The following values are all machine-learning estimates of the named functional's results, rather than calculations or measurements. Some random noise has been added.

For the relaxed work of separation (cost per unit area of detaching the film, with the impurity on the more favourable face) for a layer of In(101) on a substrate of La-ended La2SiO5(010) (X1 oxyorthosilicate structure) with 0.58 ML of O sandwiched between them (remark: this method failed a lab check: a work of adhesion's change between two substrates), the ML-predicted r2SCAN+rVV10 value is 1.2 J/m2.
In this work, the work of separation (relaxed, with the impurity staying on whichever surface gives the lower energy) for a film of RuAl(110) on baddeleyite-type ZrO2(111) with 10.1 O atoms per square nanometre at the interface (remark: this method failed a lab check: a work of adhesion's change between two substrates) at the ML-predicted r2SCAN+rVV10 level is 1.62 J/m2.
Entry for the Sn(100)/TiN(001) (rock salt structure) stack with O impurities at 2.2e14 cm⁻² between the layers (remark: this method has passed no lab check, and failed one on pairs that react): ML-predicted r2SCAN+rVV10 relaxed separation work = 1.24 J/m².
As for Pt(111) bonded to Pt-ended PtCoO2(0001) (delafossite structure) with 1.0e15 H atoms per square centimetre in between (remark: this method has passed no lab check, and failed one on pairs that react), the relaxed separation work (lower of the values for leaving the impurity on the film or on the substrate) with ML-predicted r2SCAN+rVV10 comes out at 2.4 J/m².
Here the relaxed adhesion energy (work per area to split the interface, minimized over which surface keeps the impurity) for Ag(001) in contact with rutile-type SnO2(101) across an interface containing 1.4e15 atoms/cm² of Cl (remark: this method failed a lab check: a work of adhesion's change between two substrates) is given by ML-predicted r2SCAN+rVV10 as 0.56 J/m2.
Based on ML-predicted r2SCAN, the relaxed separation work (lower of the values for leaving the impurity on the film or on the substrate) for NiAl(110) in contact with Si-ended FeSi-type CoSi(111) across an interface containing N at a coverage of 1/3 ML (remark: not checked against measurements) is estimated at about 2.1 J/m2.
The relaxed work of adhesion for a layer of Os(0001) on a substrate of PtCoO2(01-12) (delafossite structure) with 1.0e15 Cl atoms per square centimetre sandwiched between them (remark: not checked against measurements), according to ML-predicted r2SCAN, is 0.2 J/m².
For the Ni(111)/spinel-type MgGa2O4(001) junction incorporating B at 10.1 atoms per nm² (remark: not checked against measurements), we find the ML-predicted r2SCAN relaxed separation work to be about 1.7 J/m2.
For delafossite-type PdCoO2(01-12) coated with Pt(001), with 8.7 atoms/nm² of Mg at the boundary (remark: this method has passed no lab check, and failed one on pairs that react), the relaxed separation work (lower of the values for leaving the impurity on the film or on the substrate) at the ML-predicted r2SCAN+rVV10 level of theory is about 2.7 J/m2.
